Within ML-DFT-r2SCAN, Rh₆ZrSi₄ (No. 187) is found to have a Debye characteristic temperature of 458 K.